# Learned estimates of DFT results for real and hypothetical materials (not first-principles results)

Ca3Mg3Zn4Au6 [P-62m] was studied in ML-DFT-r2SCAN, where its plasma energy equals 4.81 eV.
Within ML-r2SCAN+rVV10, FeTeSe [P213] is found to have a plasma energy of 1.17 eV.
Sn3Hf2Sc3 [Cmcm] was studied in ML-DFT-r2SCAN, where its plasma energy equals 1.98 eV.
Within ML-DFT-r2SCAN, FeDyGe2 [P-1] is found to have a plasma energy of 2.17 eV.
Within ML-DFT-r2SCAN, Pd2InGe [R-3m] is found to have a plasma energy of 6.48 eV.
Pt4IrNi5 [P4/mmm] was studied in ML-DFT-r2SCAN, where its plasma energy equals 5.93 eV.
Within ML-DFT-r2SCAN, Mg2SbAg [P-6m2] is found to have a plasma energy of 2.94 eV.
Y6Si2C [P21/c] was studied in ML-DFT-r2SCAN, where its plasma energy equals 1.23 eV.
Within ML-DFT-r2SCAN, Ir4FeSc5 [I422] is found to have a plasma energy of 3.09 eV.
Au2W5Ga2Nb2Sr5 [I-4m2] was studied in ML-DFT-r2SCAN, where its plasma energy equals 2.59 eV.
Within ML-DFT-r2SCAN, La2FeIrSi4 [Amm2] is found to have a plasma energy of 2.02 eV.
Within ML-DFT-r2SCAN, Cu3Zn2 [C2/m] is found to have a plasma energy of 8.91 eV.
ZnAuP4 [Cmmm] was studied in ML-DFT-r2SCAN, where its plasma energy equals 4.62 eV.
Within ML-DFT-r2SCAN, Ce8CSe4S3 [R-3m] is found to have a plasma energy of 1.67 eV.
Sr14Mn3Zn7Ga21Fe [Fmmm] was studied in ML-r2SCAN, from the Fermi surface, where its mean plasma frequency equals 2.31 eV.
Within ML-DFT-r2SCAN, La2RhIrGe2 [Pmc21] is found to have a plasma energy of 2.39 eV.
LiIrO3 [P-1] was studied in ML-DFT-r2SCAN, where its plasma energy equals 0.75 eV.
Ru3PuB2 [P6/mmm] was studied in ML-DFT-r2SCAN, where its plasma energy equals 3.63 eV.
Within ML-DFT-r2SCAN, Na2Th3Ti15Cu4Sn6 [Cmmm] is found to have a plasma energy of 1.68 eV.
MgAl3Si2 [Pmc21] was studied in ML-DFT-r2SCAN, where its plasma energy equals 6.15 eV.
TiBiS2 [I-4m2] was studied in ML-DFT-r2SCAN, where its plasma energy equals 4.90 eV.
ScTe5Al4 [P4/mmm] was studied in ML-DFT-r2SCAN, where its plasma energy equals 3.77 eV.
Within ML-DFT-r2SCAN, Al2Pt2Pd [P4/mbm] is found to have a plasma energy of 5.37 eV.
Nb2PS2 [P63/mmc] was studied in ML-r2SCAN+rVV10, where its plasma energy equals 2.80 eV.